{"formula": "Ca3Hf2ZrN6", "sg": "C2/m", "xc": "ML-HSE06", "predicted direct gap Eg,dir with spin-orbit coupling included [eV]": 2.0}
{"formula": "K2Zn(OH)6", "sg": "R-3", "xc": "ML-HSE06", "predicted direct gap Eg,dir with spin-orbit coupling included [eV]": 5.6}
{"formula": "SrICl", "sg": "C2/m", "xc": "ML-r2SCAN+rVV10", "predicted direct gap Eg,dir with spin-orbit coupling included [eV]": 4.5}
{"formula": "CsHgCl3", "sg": "P3121", "xc": "ML-HSE06", "predicted direct gap Eg,dir with spin-orbit coupling included [eV]": 2.9}
{"formula": "Ba2TeF2", "sg": "I4/mmm", "xc": "ML-HSE06", "predicted direct gap Eg,dir with spin-orbit coupling included [eV]": 3.0}
{"formula": "MgInAlSe4", "sg": "I-4", "xc": "ML-HSE06", "predicted direct gap Eg,dir with spin-orbit coupling included [eV]": 2.7}
{"formula": "MgBeGe2As4", "sg": "I-4", "xc": "ML-r2SCAN+rVV10", "predicted direct gap Eg,dir with spin-orbit coupling included [eV]": 1.0}
{"formula": "Cs2CaIBr3", "sg": "Ccce", "xc": "ML-HSE06", "predicted direct gap Eg,dir with spin-orbit coupling included [eV]": 5.1}
{"formula": "Li2MgHfZrN4", "sg": "R3m", "xc": "ML-HSE06", "predicted direct gap Eg,dir with spin-orbit coupling included [eV]": 2.8}
{"formula": "Gd7CoI12", "sg": "P1", "xc": "ML-HSE06", "predicted direct gap Eg,dir with spin-orbit coupling included [eV]": 0.7}
{"formula": "Au3VTeS3", "sg": "R3m", "xc": "ML-HSE06", "predicted direct gap Eg,dir with spin-orbit coupling included [eV]": 1.6}
{"formula": "Ac3Ta2N5S2", "sg": "I4/mmm", "xc": "ML-HSE06", "predicted direct gap Eg,dir with spin-orbit coupling included [eV]": 0.9}
{"formula": "FrK2Ag3Sb2", "sg": "R-3m", "xc": "ML-r2SCAN+rVV10", "predicted direct gap Eg,dir with spin-orbit coupling included [eV]": 1.2}
{"formula": "Na2LiPaO4", "sg": "P2/m", "xc": "ML-r2SCAN", "predicted direct gap Eg,dir with spin-orbit coupling included [eV]": 3.3}
{"formula": "C4H3NiI2N2", "sg": "P21/c", "xc": "ML-r2SCAN+rVV10", "predicted direct gap Eg,dir with spin-orbit coupling included [eV]": 1.1}
{"formula": "NbON", "sg": "Fdd2", "xc": "ML-r2SCAN", "predicted direct gap Eg,dir with spin-orbit coupling included [eV]": 1.8}
{"formula": "BiHgSI", "sg": "P3m1", "xc": "ML-HSE06", "predicted direct gap Eg,dir with spin-orbit coupling included [eV]": 1.0}
{"formula": "BaY2SnSe6", "sg": "C2/m", "xc": "ML-GW (G0W0 from r2SCAN)", "predicted direct gap Eg,dir with spin-orbit coupling included [eV]": 2.0}
{"formula": "Cs4ThBeI9F", "sg": "I4mm", "xc": "ML-r2SCAN+rVV10", "predicted direct gap Eg,dir with spin-orbit coupling included [eV]": 2.8}
{"formula": "CaSb2S4", "sg": "Cmcm", "xc": "ML-r2SCAN+rVV10", "predicted direct gap Eg,dir with spin-orbit coupling included [eV]": 0.4}
{"formula": "cubic NaClO3", "xc": "ML-HSE06", "predicted direct gap Eg,dir with spin-orbit coupling included [eV]": 7.4}
{"formula": "TlInPbBr6", "sg": "Cm", "xc": "ML-r2SCAN+rVV10", "predicted direct gap Eg,dir with spin-orbit coupling included [eV]": 2.6}
{"formula": "Gd2HfO5", "sg": "Pnma", "xc": "ML-r2SCAN", "predicted direct gap Eg,dir with spin-orbit coupling included [eV]": 4.3}
{"formula": "LaWSbO6", "sg": "P21", "xc": "ML-r2SCAN", "predicted direct gap Eg,dir with spin-orbit coupling included [eV]": 3.3}
{"formula": "Rb2AgPaS4", "sg": "P2/m", "xc": "ML-HSE06", "predicted direct gap Eg,dir with spin-orbit coupling included [eV]": 1.7}
{"formula": "SbOCl3", "sg": "C2/m", "xc": "ML-r2SCAN+rVV10", "predicted direct gap Eg,dir with spin-orbit coupling included [eV]": 2.7}
{"formula": "Ba3NAs", "sg": "P21/c", "xc": "ML-HSE06", "predicted direct gap Eg,dir with spin-orbit coupling included [eV]": 1.3}
{"formula": "CsTlPuBr6", "sg": "P-31c", "xc": "ML-r2SCAN+rVV10", "predicted direct gap Eg,dir with spin-orbit coupling included [eV]": 0.7}
{"formula": "Cs2LiPaTe4", "sg": "P2/m", "xc": "ML-r2SCAN+rVV10", "predicted direct gap Eg,dir with spin-orbit coupling included [eV]": 0.8}
{"formula": "CaZrRe7Sb7S17", "sg": "P4/mmm", "xc": "ML-r2SCAN+rVV10", "predicted direct gap Eg,dir with spin-orbit coupling included [eV]": 0.7}
{"formula": "Ba4TeSeS2", "sg": "P2/m", "xc": "ML-r2SCAN+rVV10", "predicted direct gap Eg,dir with spin-orbit coupling included [eV]": 1.9}
{"formula": "CsLi3I4", "sg": "Pm", "xc": "ML-HSE06", "predicted direct gap Eg,dir with spin-orbit coupling included [eV]": 4.7}